Rough figures, taken from calculations and perturbed at random.

Method: approximate PBE0; property: binding energy (positive if they attract) (F_O(0) + F_i(-1) → F_O–F_i(-1)); structure: F on O's site next to interstitial F in monoclinic ZrO2 (P21/c) (remark: F_O–F_i can rearrange into a lower defect; F_i can rearrange into a lower defect); value: 0.69 eV.
Checked the approximate HSE06 hybrid DFT segregation energy (from the interior of Ge) for an interstitial Cu atom at the GaAs-on-Ge(001) interface (2D concentration of 1.55×10¹⁴ atoms per cm²) (remark: another sort of site lies lower) and got -0.2 eV.
Based on approximate HSE06 hybrid DFT, the binding energy (positive if they attract) (P_Si(+1) + Zn_Si(-1) → P_Si–Zn_Si(0)) for the Zn_Si–P_Si pair in silicon is estimated at 1.07 eV.
Next is vacancy-mediated In diffusion on the B sublattice in zinc-blende boron nitride (F-43m, 3- charge state), where approximate r2SCAN meta-GGA puts the top of the highest hop in which the guest moves at about 0.04 eV.
At the approximate r2SCAN meta-GGA level, the migration barrier (along [0 0 1]) for Sb migration by the interstitial mechanism in HfZrO4 (Pc, ordered ferroelectric, charge -1) (remark: In r2SCAN a form with the displaced host atom further from the guest, or the host further rearranged, lies up to 0.4 eV below the lowest compact form) is 1.53 eV.
Applied to the Cu host with Rh solute at T = 750 K, approximate r2SCAN meta-GGA gives the free energy of segregation to grain boundaries as 0.10 eV.
The approximate r2SCAN+rVV10 with HSE06 band edges data give the electron barrier for the SnO2 (101)/Pt (001) interface as 0.23 eV.
In this work, the segregation energy (from the interior of Al0.25Ga0.75N) for the Al0.25Ga0.75N/GaN(0001) heterostructure with an interfacial N atom replaced by O (2D concentration of 2.85×10¹⁴ atoms per cm²) at the approximate r2SCAN meta-GGA level is about 0.06 eV.
We report the approximate HSE06 (VASP, unrelaxed, k points: 2) shift of the electron barrier for Al for Si in plane 1 (site 1, with 1 Ti and 4 Si as neighbours) at a contact of amorphous Ti0.50Si0.50 on Si, sample 23 as 0.23 eV.
With the approximate PBE0 functional, the binding energy (positive if they attract) (As_Si(+1) + F_i(0) → As_Si–F_i(+1)) for the F_i–As_Si pair in low quartz (silica) (remark: F_i can rearrange into a lower defect) works out to about -0.11 eV.
Q: What is the approximate r2SCAN+rVV10 with HSE06 band edges electron barrier from the lower sheet into the upper for a SnS/ZrNBr van der Waals heterostructure? A: 1.58 eV.
Here the hole barrier from the lower sheet into the upper for a HfNCl/In2Se3-tet van der Waals heterostructure (remark: this method failed a lab check: barrier for holes) is given by approximate r2SCAN+rVV10 with HSE06 band edges as about 1.8 eV.
Q: What is the approximate HSE06 hybrid DFT segregation energy (from the interior of Si) for Cu as an interstitial at the interface of GaP on Si(001) (1.69×10¹⁴ per cm²)? A: about -0.03 eV.
Method: approximate HSE06 hybrid DFT; property: binding energy (positive if they attract) (v_Zn(-2) + H_i(+1) → v_Zn–H_i(-1)); structure: a vacancy of Zn next to interstitial H in ZnTe (F-43m); value: 1.4 eV.
The partition energy (inside Al0.25Ga0.75As less inside GaAs) obtained with approximate HSE06 hybrid DFT for O in place of As at the interface of Al0.25Ga0.75As on GaAs(001) (1.56×10¹⁴ per cm²) is -0.49 eV.
The entry for S in place of As at the interface of Al0.25Ga0.75As on GaAs(001) (1.56×10¹⁴ per cm²) records the approximate HSE06 hybrid DFT segregation energy (from the interior of GaAs) as -0.13 eV.
